Estimated by a model fitted to DFT

crystal & symmetry & system & method & remark & result \\
\hline
ferroelectric orthorhombic HfO2 & - & W_Hf-K_i pair & ML-predicted HSE06 & shallow levels aren't counted & charge-state transition level (3-/5-) referenced to the VBM 5.65 eV \\
α-Al2O3 & R-3c & Cl_O-Fe_Al pair & ML-HSE06 & shallow levels aren't counted & charge-state transition level (2+/+) referenced to the VBM 0.74 eV \\
GaN & P63mc & Re migration by the interstitial mechanism, wurtzite, charge +2 & ML-r2SCAN & - & migration barrier 1.4 eV \\
aluminum nitride (AlN) & - & Nb_Al-Si_Al pair & surrogate HSE06 & - & complex binding energy (energy released on pairing) for neutral pair from neutral constituents 1.05 eV \\
Si & - & Ti_Si-N_i pair & estimated HSE06 & - & complex binding energy (energy released on pairing) for Ti_Si^0 + N_i^- -> (Ti_Si-N_i)^- 0.75 eV \\
cubic Sc2O3 & Ia-3 & P on O's site next to Ti on Sc's site & ML-predicted HSE06 & - & complex binding energy (energy released on pairing) for neutral pair from neutral constituents 2.49 eV \\
4H-SiC & P6_3mc & Ag_C-P_Si pair & surrogate HSE06 & - & complex binding energy (energy released on pairing) for Fermi level in the middle of the gap 1.65 eV \\
MgO & Fm-3m & C on O's site next to Ge on Mg's site & ML-HSE06 & - & complex binding energy (energy released on pairing) for Fermi level at the valence band maximum -3.84 eV \\